Surrogate-model predictions

With surrogate HSE06 hybrid DFT, we obtain for a defect pair of gallium on the oxygen site and tellurium on the oxygen site in HZO (HfZrO4) in Pc, No. 7 (an ordered alloy) (remark: shallow levels aren't counted) a (+5/+7) charge transition level above the VBM of 1.24 eV.
With ML-estimated HSE06 hybrid DFT, we obtain for a defect pair of nitrogen on the oxygen site and phosphorus on the oxygen site in θ-aluminum oxide in C2/m, No. 12 (remark: shallow levels aren't counted) a (+2/+3) charge transition level above the VBM of 1.06 eV.
With surrogate HSE06 hybrid DFT, we obtain for a defect pair of silver on the zirconium site and a vacant zirconium site in monoclinic zirconium dioxide in P2_1/c, No. 14 (remark: shallow levels aren't counted) a (-7/-6) charge transition level above the VBM of 2.73 eV.
Calculations on a defect pair of calcium on the boron site and strontium on the boron site in c-boron nitride with ML-HSE06 hybrid DFT (remark: shallow levels aren't counted) yield a (-1/0) charge transition level above the VBM of 1.85 eV.
Calculations on a defect pair of niobium on the gallium site and a vacant arsenic site in gallium(III) arsenide (GaAs) with surrogate HSE06 hybrid DFT (remark: shallow levels aren't counted) yield a (+1/+2) charge transition level above the VBM of 0.2 eV.